Compound  Symmetry  Theory  Density ρ [g/cm^3]
monoclinic Ba2SrIn2Bi4 intermetallic  C2/m, monoclinic  ML-r²SCAN+rVV10  7.25